Q: What does ML-r2SCAN+rVV10 give for non-crystalline Hf0.83La0.11Sc0.06O1.915 (remark: a learned potential made the glass)?
A: The modulus of elasticity in tension is 138 GPa.

Q: What does ML-r2SCAN+rVV10 give for non-crystalline Hf0.66W0.23Ba0.11O2.12 (remark: a learned potential made the glass)?
A: The modulus of elasticity in tension is 89 GPa.

Q: What does ML-r2SCAN+rVV10 give for non-crystalline Si0.8P0.17B0.03O2.07 (remark: a learned potential made the glass)?
A: The modulus of elasticity in tension is 61 GPa.

Task: estimate the ML-r2SCAN+rVV10 result for amorphous Zr46Si30Ti24 oxide (remark: a learned potential made the glass).
Answer: modulus of elasticity in tension 105 GPa